Estimates for ideal, clean interfaces

Compound & Method & Remark & Separation work [J m-2] \\
\hline
I4/m Hf5Te4(110) on Fm-3m Pt(110) & ML-predicted r2SCAN+rVV10 & - & 3.21 \\
Fm$\bar{3}$m rhodium(110) deposited on Pbcn dimolybdenum carbide (101) & ML-predicted r2SCAN+rVV10 & - & 5.05 \\
Fm$\bar{3}$m yttrium dihydride (110) deposited on Fm$\bar{3}$m zirconia(110) & ML-predicted r2SCAN+rVV10 & this method failed a lab check: work of separation & 2.97 \\
F$\bar{4}$3m cadmium selenide (110) deposited on P$\bar{6}$2m sodium peroxide (10$\bar{1}$0) & ML-predicted r2SCAN+rVV10 & - & 1.09 \\
Pm$\bar{3}$m Sr$_3$SnO(100) deposited on Fm$\bar{3}$m silver(110) & ML-predicted r2SCAN+rVV10 & - & 1.62 \\
Cmcm Pd$_3$Te$_2$(010) deposited on P6/mmm NbAu$_2$(10$\bar{1}$0) & ML-predicted r2SCAN+rVV10 & - & 3.41 \\
I4/mmm zirconium dihydride (101) deposited on P6/mmm NbAu$_2$(10$\bar{1}$0) & ML-predicted r2SCAN+rVV10 & - & 3.26 \\
P$\bar{6}$m2 molybdenum phosphide (0001) deposited on P4/mmm TaRu(110) & ML-predicted r2SCAN+rVV10 & - & 5.5 \\
P4$_2$/mnm molybdenum dioxide (101) deposited on Pm$\bar{3}$m VTc(111) & ML-predicted r2SCAN+rVV10 & - & 3.78 \\
Pa$\bar{3}$ palladium diarsenide (110) deposited on Fm$\bar{3}$m aluminum(110) & ML-predicted r2SCAN+rVV10 & - & 1.92 \\
Pm$\bar{3}$m VRh$_3$(111) deposited on Pm$\bar{3}$m CoGa(111) & ML-predicted r2SCAN+rVV10 & - & 4.41 \\
P$\bar{6}$m2 tungsten carbide (10$\bar{1}$0) deposited on I4/mmm NbGa$_3$(001) & ML-predicted r2SCAN+rVV10 & - & 3.62 \\